Estimated by a model fitted to DFT

Task: estimate the estimated HSE06 result for arsenic replacing a gallium atom next to carbon on the nitrogen site in wurtzite GaN (remark: shallow levels aren't counted).
Answer: +1/-1 thermodynamic level (from VBM) 3.1 eV

Task: estimate the ML-HSE06 result for the Zr_Al-Mn_i complex in α-Al2O3 (space group R-3c) (remark: shallow levels aren't counted).
Answer: transition level above valence band (+3/+2) 2.79 eV

Q: What does ML-predicted HSE06 give for C substituting for O paired with Te in place of one O atom in bixbyite Y2O3 (remark: shallow levels aren't counted)?
A: The +8/+6 level relative to the VBM is 0.22 eV.

Q: What does ML-estimated HSE06 give for interstitial N beside Cl in place of one S atom in 2H-MoS2 (space group P63/mmc) (remark: shallow levels aren't counted)?
A: The transition level above valence band (+2/+1) is 0.1 eV.

Q: What does ML-predicted HSE06 give for Te on O's site next to interstitial Fe in rutile TiO2 (space group P42/mnm) (remark: shallow levels aren't counted)?
A: The position of the +4/+2 level above the VBM is 1.33 eV.

Q: What does ML-HSE06 give for chlorine substituting for nitrogen next to a hafnium atom occupying an aluminum site in wurtzite AlN (remark: shallow levels aren't counted)?
A: The +3/+2 charge-state transition energy above the VBM is 3.34 eV.

Task: estimate the ML-HSE06 result for a single Hf atom replacing Si in the first coordination shell of Br on the N sublattice in β-Si3N4 (remark: shallow levels aren't counted).
Answer: ε(+2/+1) referenced to the valence band edge 2.99 eV

Task: estimate the surrogate HSE06 result for a copper interstitial paired with an O_i interstitial in SiGe, ordered as zinc blende (the real alloy is random) (remark: shallow levels aren't counted).
Answer: transition level for +1/-1 relative to the VBM 1 eV

Q: What does ML-estimated HSE06 give for the Lu_C-Be_i pair in 4H-SiC (remark: shallow levels aren't counted)?
A: The transition level for +2/+1 relative to the VBM is 1.01 eV.

Q: What does estimated HSE06 give for the Mg_Ca-Co_i pair in fluorite CaF2 (remark: shallow levels aren't counted)?
A: The thermodynamic charge transition level (+2/+1) from the valence band is 3.9 eV.

Task: estimate the surrogate HSE06 result for nitrogen replacing an oxygen atom paired with a sodium atom at an interstitial site in polar orthorhombic HfO2 (remark: shallow levels aren't counted).
Answer: energy of the +4/+2 transition above the valence band top 1.5 eV

Task: estimate the ML-estimated HSE06 result for interstitial C next to interstitial Cu in diamond cubic Si (space group Fd-3m) (remark: shallow levels aren't counted).
Answer: transition level above valence band (+1/0) 0.45 eV

Q: What does estimated HSE06 give for the nearest-neighbour pair of a single Sb atom replacing Zr and Nb substituting for Zr in monoclinic ZrO2 (remark: shallow levels aren't counted)?
A: The location of ε(-1/-2) above the valence band edge is 4.61 eV.

Q: What does ML-predicted HSE06 give for one Mo atom in place of a host Ga atom next to Li occupying one Ga site in beta-Ga2O3 (space group C2/m) (remark: shallow levels aren't counted)?
A: The +2/+1 level relative to the VBM is 0.79 eV.

Q: What does surrogate HSE06 give for a complex of F in place of one O atom and Ta on the Zn site in B4 ZnO (remark: shallow levels aren't counted)?
A: The transition level for +3/+2 relative to the VBM is 1.68 eV.

Task: estimate the surrogate HSE06 result for a nearest-neighbor pair of substitutional Ti on the Sc sublattice and substitutional F on the O sublattice in cubic Sc2O3 (space group Ia-3) (remark: shallow levels aren't counted).
Answer: ε(0/-1) above the valence band maximum 5.6 eV

Q: What does surrogate HSE06 give for the Re_Si substitutional defect next to Mg occupying one Si site in ZrSiO4 (space group I41/amd) (remark: shallow levels aren't counted)?
A: The transition level above valence band (+1/0) is 2.98 eV.

Q: What does ML-HSE06 give for a Zr vacancy beside Sr substituting for Hf in Hf0.5Zr0.5O2 in hafnia's polar orthorhombic form, with Hf and Zr in alternate (001) planes (remark: shallow levels aren't counted)?
A: The thermodynamic -2/-4 level above the valence band is 2.07 eV.

Task: estimate the surrogate HSE06 result for the nearest-neighbour pair of one C atom in an interstitial position and an extra Li atom between lattice sites in diamond (C) (remark: shallow levels aren't counted).
Answer: +1/0 level relative to the VBM 2.15 eV

Task: estimate the ML-HSE06 result for Cl occupying one Se site with a single F atom replacing Se as its nearest neighbour in zinc-blende ZnSe (space group F-43m) (remark: shallow levels aren't counted).
Answer: position of the +2/0 level above the VBM 1.89 eV

Task: estimate the ML-HSE06 result for the Al_In-Mo_In complex in bixbyite In2O3 (remark: shallow levels aren't counted).
Answer: +3/+2 ionization level above the VBM 1.69 eV

Q: What does estimated HSE06 give for B replacing a Si atom paired with Y at a Si site in α-quartz SiO2 (remark: shallow levels aren't counted)?
A: The (0/-1) level measured from the valence band maximum is 2.24 eV.

Task: estimate the estimated HSE06 result for the La_Be-Cu_i complex in wurtzite BeO (remark: shallow levels aren't counted).
Answer: energy of the 0/-1 transition above the valence band top 8.37 eV

Task: estimate the ML-estimated HSE06 result for a single Fe interstitial adjacent to Ti at a site normally held by Sn in rutile SnO2 (remark: shallow levels aren't counted).
Answer: ε(+1/0) − E_V 2.8 eV

Task: estimate the ML-HSE06 result for Se on the O site paired with the N vacancy in sinoite (Si2N2O) (remark: shallow levels aren't counted).
Answer: transition level above valence band (+3/+2) 0.22 eV

Task: estimate the estimated HSE06 hybrid DFT result for interstitial Li next to interstitial vanadium (V, which isn't a vacancy) in cubic BAs (space group F-43m) (remark: shallow levels aren't counted).
Answer: double donor level (2+/+) above E_v 0.75 eV

Q: What does surrogate HSE06 give for Sc on Mg's site next to Y on Mg's site in rock-salt MgO (remark: shallow levels aren't counted)?
A: The +1/0 level relative to the VBM is 6.02 eV.

Task: estimate the ML-predicted HSE06 result for O on P's site next to interstitial Li in zinc-blende GaP (remark: shallow levels aren't counted).
Answer: position of the +2/0 level above the VBM 0.82 eV

Task: estimate the ML-HSE06 result for a complex of Li in place of one Ge atom and a V_O vacancy in rutile GeO2 (remark: shallow levels aren't counted).
Answer: thermodynamic +2/+1 level above the valence band 0.3 eV

Task: estimate the ML-predicted HSE06 result for C on Si's site next to interstitial Hf in hafnon, HfSiO4 (remark: shallow levels aren't counted).
Answer: +1/0 ionization level above the VBM 4.96 eV